Machine-learning estimates, not calculations

alpha-SnO (P4/nmm), C on Sn's site next to N on O's site by surrogate HSE06 -> binding energy (positive if they attract) (between neutral defects) 0.96 eV
polar orthorhombic HfO2, Be_Hf-Se_O pair by ML-estimated HSE06 -> binding energy (Fermi level at the host's own trapped hole's level) 3.61 eV